Surrogate-model predictions

| Crystal | Space group | System | Functional | Result |
|---|---|---|---|---|
| zinc-blende ZnTe | - | Cl_Te-Mn_Zn pair | surrogate HSE06 | pair binding energy at total charge 0 0.94 eV |
| α-Al2O3 | - | Li_Al substitutional defect immediately neighbouring Li at a site normally held by Al | ML-predicted HSE06 | binding energy associated with Li_Al(-2) + Li_Al(-1) → Li_Al–Li_Al(-3) -0.28 eV |
| monoclinic ZrO2 | P21/c | nearest-neighbor pair of an extra, interstitial Ni atom and substitutional Ta on the Zr sublattice | surrogate HSE06 | energy lowering upon pairing, Ta_Zr(0) + Ni_i(-2) → Ta_Zr–Ni_i(-2) 0.48 eV |
| wurtzite BeO | P63mc | H_i-Na_i complex | ML-predicted HSE06 | binding energy (positive if they attract) (H_i(+1) + Na_i(+1) → H_i–Na_i(+2)) -0.66 eV |
| rutile SnO2 | P42/mnm | Ba_Sn-Zn_Sn pair | ML-HSE06 | complex binding energy, Ba_Sn(0) + Zn_Sn(+1) → Ba_Sn–Zn_Sn(+1) 1.79 eV |
| rhombohedral YOF | - | diffusing Sn interstitials with charge +4 | ML-estimated HSE06 | energy barrier for diffusion (excluding formation) 2.64 eV |
| rutile GeO2 | - | substitutional Ti on the Ge sublattice paired with a Ge vacancy | ML-predicted HSE06 | binding energy (attraction positive) for Ti_Ge(0) + v_Ge(-1) → Ti_Ge–v_Ge(-1) 0.48 eV |
| TaN | P-6m2 | Mn migration by the vacancy mechanism, WC-type, on N's site, paired with a vacancy of N | ML-estimated r2SCAN | activation energy for migration 4.59 eV |